Properties predicted by machine learning for known or invented materials (not calculations).

* Ba2OS (P4/nmm, tetragonal): ML-r2SCAN+rVV10 shifted to the HSE06 gap maximum theoretical PV efficiency for a 0.5-micrometer-thick absorber (direct absorption only) 2 %
* CdGe3Br8 (R-3m, rhombohedral): ML-r2SCAN+rVV10 shifted to the HSE06 gap maximum theoretical PV efficiency for a 0.5-micrometer-thick absorber (direct absorption only) 1 %
* Pb12SrBa3O16 (P-62c, hexagonal): ML-r2SCAN+rVV10 shifted to the HSE06 gap maximum theoretical PV efficiency for a 0.5-micrometer-thick absorber (direct absorption only) 5 %
* Y2Sr2O5 (C2/m, monoclinic): ML-r2SCAN shifted to the HSE06 gap maximum theoretical PV efficiency for a 0.5-micrometer-thick absorber (direct absorption only) 0 %
* Ba12Na16Np3TiTe32 (Pm): ML-r2SCAN shifted to the HSE06 gap maximum theoretical PV efficiency for a 0.5-micrometer-thick absorber (direct absorption only) 22 %
* H10PtSe16I2O6 (P-1, triclinic): ML-r2SCAN+rVV10 shifted to the HSE06 gap maximum theoretical PV efficiency for a 0.5-micrometer-thick absorber (direct absorption only) 21 %
* NaK3P2O7 (C2221, orthorhombic): ML-r2SCAN shifted to the HSE06 gap maximum theoretical PV efficiency for a 0.5-micrometer-thick absorber (direct absorption only) 0 %
* AgKCsSb (P-1, triclinic): ML-r2SCAN+rVV10 shifted to the HSE06 gap maximum theoretical PV efficiency for a 0.5-micrometer-thick absorber (direct absorption only) 21 %